Machine-learning estimates, not calculations

ML-estimated HSE06 run on wurtzite AlN (P63mc), Ba on Al's site next to a vacancy of Al (remark: shallow levels aren't counted) finished: depth of the +1/0 level below the CBM = 4.33 eV
surrogate HSE06 run on h-BN (P63/mmc), single Br atom replacing N paired with Sb at a site normally held by B at nearest-neighbour distance (remark: shallow levels aren't counted) finished: depth of the +4/+2 level below the CBM = 4.85 eV
ML-predicted HSE06 run on ceria (CeO2) (Fm-3m), I on O's site next to a vacancy of O (remark: shallow levels aren't counted) finished: transition level below conduction band (+5/+3) = 3.05 eV
estimated HSE06 run on 4H-SiC, F at a site normally held by C as a nearest neighbour of O substituting for C (remark: shallow levels aren't counted) finished: distance of the +3/+2 level below the conduction band = 1.7 eV
ML-predicted HSE06 run on C (Fd-3m), Ni interstitial beside a V_C vacancy (remark: shallow levels aren't counted) finished: transition level below conduction band (0/-1) = 2.7 eV
estimated HSE06 run on zinc-blende GaP, nearest-neighbor pair of substitutional Zr on the Ga sublattice and Te in place of one P atom (remark: shallow levels aren't counted) finished: transition level below conduction band (+1/0) = 0.65 eV
surrogate HSE06 run on anatase TiO2, single W atom replacing Ti adjacent to the Cu_Ti substitutional defect (remark: shallow levels aren't counted) finished: +1/0 level below the conduction band minimum = 2.08 eV
ML-HSE06 run on 2H-MoS2, P-on-Mo substitution with one Se atom in place of a host S atom as its nearest neighbour (remark: shallow levels aren't counted) finished: energy of the 0/-1 transition below the conduction band bottom = 1.21 eV
ML-estimated HSE06 run on HfZrO4 (Pc), B on Zr's site next to Ge on Zr's site, an ordered alloy (remark: shallow levels aren't counted) finished: ε(0/-1) measured down from the conduction band edge = 4.44 eV
ML-HSE06 run on beta-Ga2O3 (C2/m), vacancy of Ga next to interstitial O (remark: shallow levels aren't counted) finished: distance of the -1/-2 level below the conduction band = 1.72 eV
ML-HSE06 run on wurtzite GaN, nearest-neighbor pair of a Li interstitial and interstitial H (remark: shallow levels aren't counted) finished: transition level below conduction band (+2/0) = 0.99 eV
surrogate HSE06 run on hexagonal La2O3 (P-3m1), Be in place of one La atom next to a C_i interstitial (remark: shallow levels aren't counted) finished: energy of the +4/+3 transition below the conduction band bottom = 5.02 eV
ML-predicted HSE06 run on alpha-Al2O3 (R-3c), one Cu atom in an interstitial position next to a single Sn atom replacing Al (remark: shallow levels aren't counted) finished: ε(+2/0) measured down from the conduction band edge = 2.99 eV
surrogate HSE06 run on silicon, extra, interstitial cobalt atom beside magnesium replacing a silicon atom (remark: shallow levels aren't counted) finished: +1/0 level below the conduction band minimum = 0.94 eV